According to ML-r²SCAN, a Sr₂TiSnO₆(211) slab (Fm3̄m) has an IP of 6.0 eV. According to ML-r²SCAN, an AgTcO₄(112) slab (I4₁/a) has an IP of 7.4 eV. According to ML-r2SCAN+rVV10, a Tl₃Y₂ScS₆(201̄) slab (C2/m) has an IP of 5.0 eV. According to ML-r2SCAN+U, a W₇O₁₈(PO₄)₂(0001) slab (P321) has an IP of 9.1 eV. According to ML-r²SCAN, a LiHoGeTe₅O₂(201̄) slab (Cm) (remark: 4f levels left out) has an IP of 5.0 eV. According to ML-r2SCAN+rVV10, a Si₃GeP₈(201̄) slab (C2/m) has an IP of 5.5 eV. According to ML-r²SCAN, a Ba₄SrRu₃O₁₂(101̄0) slab (P6₃mc) has an IP of 2.6 eV. At the ML-r2SCAN+rVV10 level, a Hf₇TcO₁₆(110) slab (Fm3̄m) shows an IP of 5.2 eV. At the ML-r2SCAN+D4 level, an Y₆BeI₁₂(011̄2) slab (R3̄) shows an IP of 4.0 eV. According to ML-r²SCAN, a C₁₆H₁₃NO₆W(11̄1) slab (P1̄) has an IP of 5.6 eV. According to ML-r²SCAN, the (023) surface of AcScUO6 (P-1) has an IP of 6.2 eV. At the ML-r2SCAN+U level, a La₈Te₂SeSO₈(010) slab (P1̄) shows an IP of 4.2 eV.